# Machine-learning estimates (not simulated directly)

ML-r2SCAN shifted to the HSE06 gap gives Ca4Yb8Ba5O21 (#87) a birefringence at 589 nm of 0.0152.
ML-r2SCAN+rVV10 shifted to the HSE06 gap gives NdAg2NaCl6 (#146) a birefringence at 589 nm of 0.0091.